Neural-network predictions for known or invented materials (not calculations)

ML-r²SCAN+rVV10 run on amorphous Si63Bi37 oxynitride with 6% N (remark: a learned potential made the glass) finished: energy of formation from the elements = -2.34 eV/atom
ML-r²SCAN+rVV10 run on amorphous 54.5ZnO·13.3In2O3·24.2SiO2·7.9Ga2O3 (remark: a learned potential made the glass) finished: energy of formation from the elements = -2.02 eV/atom
ML-r²SCAN+rVV10 run on a-As8P10Te58S24 (remark: a learned potential made the glass) finished: energy of formation from the elements = 0.07 eV/atom
ML-r²SCAN+rVV10 run on amorphous B64Al18Ga18 oxide (remark: a learned potential made the glass) finished: energy of formation from the elements = -2.52 eV/atom
ML-r²SCAN+rVV10 run on amorphous Ga41Sn33In26 oxide (remark: a learned potential made the glass) finished: energy of formation from the elements = -1.85 eV/atom
ML-DFT (r2SCAN) run on Co68B20P12 metallic glass (remark: a learned potential made the glass) finished: energy of formation from the elements = -0.08 eV/atom
ML-r²SCAN+rVV10 run on amorphous 87TeO2·13Y2O3 (remark: a learned potential made the glass) finished: energy of formation from the elements = -1.67 eV/atom
ML-DFT (r2SCAN) run on Fe67Ti9Co7B17 metallic glass (remark: a learned potential made the glass) finished: energy of formation from the elements = 0.00 eV/atom
ML-DFT (r2SCAN) run on Fe43Co33La24 metallic glass (remark: a learned potential made the glass) finished: energy of formation from the elements = 0.09 eV/atom
ML-DFT (r2SCAN) run on Fe82Co7B11 metallic glass (remark: a learned potential made the glass) finished: energy of formation from the elements = 0.07 eV/atom
ML-r²SCAN+rVV10 run on a-Fe16As11Te73 (remark: a learned potential made the glass) finished: energy of formation from the elements = 0.04 eV/atom
ML-r²SCAN+rVV10 run on amorphous 77Al2O3·23Ta2O5 (remark: a learned potential made the glass) finished: energy of formation from the elements = -3.16 eV/atom
ML-DFT (r2SCAN) run on Ni67Y18B15 metallic glass (remark: a learned potential made the glass) finished: energy of formation from the elements = -0.25 eV/atom
ML-r²SCAN+rVV10 run on a-W6Ge55Sb14S25 (remark: a learned potential made the glass) finished: energy of formation from the elements = -0.01 eV/atom
ML-r²SCAN+rVV10 run on amorphous 67TeO2·33SiO2 (remark: a learned potential made the glass) finished: energy of formation from the elements = -1.67 eV/atom
ML-DFT (r2SCAN) run on Ti71Si9B20 metallic glass (remark: a learned potential made the glass) finished: energy of formation from the elements = -0.29 eV/atom